Surrogate-model predictions

ZnSe (F-43m), interstitial Co diffusion, zinc-blende, charge 0 / ML-predicted r2SCAN / migration barrier: 0.33 eV
diamond-cubic Ge (Fd-3m), one Li atom in an interstitial position as a nearest neighbour of the S_Ge substitutional defect / surrogate HSE06 / binding energy (positive if they attract) (Fermi level at the valence band's top): -0.13 eV
α-quartz GeO₂ (P3₁21, trigonal), Ca substituting for Ge adjacent to vanadium in an interstitial position / estimated HSE06 / complex binding energy (positive means attraction) for neutral pair from neutral constituents: 6.63 eV
hexagonal La2O3, Li on La's site next to a vacancy of O / estimated HSE06 / binding energy with the Fermi level at the conduction band's bottom: -0.3 eV
β-Ga2O3, complex of the C-on-O substitution and interstitial K at nearest-neighbour separation / ML-predicted HSE06 / pair binding energy for a Fermi level at the host's own trapped hole's level: -1.71 eV
4H-SiC (P63mc), F_i interstitial next to a nickel interstitial / ML-HSE06 / binding energy (attraction positive) for F_i(-1) + Ni_i(+1) → F_i–Ni_i(0): 1.03 eV
Ir (Fm-3m), Cd_Ir–V_Ir pair, fcc / estimated r2SCAN / rate-limiting migration barrier: 2.5 eV
ZnTe (F-43m), migration of interstitial hafnium, zinc-blende, charge +1 / ML-estimated HSE06 / kinetic barrier to long-range diffusion: 1.7 eV
zinc-blende GaSb, nearest-neighbor pair of Zn at a Ga site and Al replacing a Ga atom / ML-estimated HSE06 / binding energy (positive if they attract) (Al_Ga(0) + Zn_Ga(-1) → Al_Ga–Zn_Ga(-1)): -0.02 eV
α-Al2O3, S on the O site paired with a missing O atom / surrogate HSE06 (remark: shallow levels aren't counted) / position of the +1/0 level above the VBM: 4.27 eV
anatase TiO2, first-neighbour pair formed by a single N interstitial and In substituting for Ti / ML-estimated HSE06 (remark: shallow levels aren't counted) / location of ε(0/-1) above the valence band edge: 2.45 eV
CdTe (F-43m), interstitial W diffusion, zinc-blende, charge +1 / estimated r2SCAN / long-range migration barrier: 0.83 eV
zinc-blende SiGe, nearest-neighbor pair of an O atom at an interstitial site and Ag in place of one Si atom, an ordered alloy / ML-HSE06 (remark: shallow levels aren't counted) / position of the 0/-1 level above the VBM: 0.41 eV
Si-I, nearest-neighbor pair of a nickel atom at an interstitial site and a fluorine interstitial / ML-predicted HSE06 / pair binding energy for a Fermi level at the conduction band's bottom: 0.36 eV
ZrSiO4 (I41/amd), migration of interstitial Te, zircon-type, charge -2 / ML-r2SCAN / activation energy for migration: 0.5 eV
baddeleyite (ZrO2), Ga occupying one O site and Ge on the Zr sublattice on neighbouring sites / estimated HSE06 / binding energy (positive if they attract) (Ga_O(-1) + Ge_Zr(-1) → Ga_O–Ge_Zr(-2)): 1.7 eV